Q: What does ML-r²SCAN give for NiTaF [Amm2]?
A: The DOS at E_F is 0.461 per eV per atom.

Q: What does ML-r²SCAN give for TiZn2Si [Cmcm]?
A: The DOS at E_F is 0.321 per eV per atom.

Task: estimate the ML-r²SCAN result for Au3WTiSr3 [I4/mmm].
Answer: DOS at E_F 0.75 per eV per atom

Task: estimate the ML-r²SCAN result for In6Pd4Cs [P-6m2].
Answer: DOS at E_F 0.342 per eV per atom